Approximate values: calculated results with some random noise added.

Using approximate HSE06, we find that the (−/+) transition level below the conduction band for the (O$_{\mathrm{As}}$–In$_{\mathrm{Ga}}$) defect complex in ZB GaAs is -0.09 eV.
Using approximate PBE0, we find that the (3+/4+) transition level below the conduction band for the (V$_{\mathrm{N}}$–Ge$_{\mathrm{Al}}$) defect complex in wurtzite AlN (No. 186) (remark: Ge_Al–v_N(+4) may not be converged; at or just beyond a band edge in HSE06) is 6.0 eV.
For the (2−/0) transition level below the conduction band for the (Ti$_{\mathrm{Al}}$–F$_{\mathrm{O}}$) defect complex in α-Al$_{2}$O$_{3}$, the approximate HSE06 value is 0.4 eV.
At the approximate HSE06 level, the (−/0) acceptor level below the conduction band for the (V$_{\mathrm{Si}}$–Sn$_{\mathrm{Si}}$) defect complex in alpha-quartz SiO$_{2}$ (No. 154) (remark: Sn_Si–v_Si(0) may not be converged; Sn_Si–v_Si(-1) can rearrange into a lower defect; Sn_Si–v_Si can rearrange into a lower defect) is 5.23 eV.
For the (B$_{\mathrm{C}}$–B$_{\mathrm{C}}$) defect complex in diamond (C), we find the approximate HSE06 (2−/−) double acceptor level below the conduction band to be 2.1 eV.
The approximate HSE06 functional places the (−/0) acceptor level below the conduction band for the (Mg$_{\mathrm{Hf}}$–Al$_{\mathrm{Hf}}$) defect complex in o-HfO$_{2}$ (No. 29) (remark: the host may rearrange around Al_Hf–Mg_Hf(0); the host may rearrange around Al_Hf–Mg_Hf(-1)) at 5.3 eV.
